{"formula": "LaO₉Sb₃", "sg": "C2/m", "case": "N on the O site", "xc": "ML-hybrid DFT (HSE06)", "remark": "further charges may be stable", "(+/0) level's depth below the conduction band minimum [eV]": 3.05}
{"formula": "Ca₃Ge₇Ir₂", "sg": "R3c", "xc": "ML-DFT (r2SCAN)", "imaginary dielectric function ε_2(633 nm)": 16.5}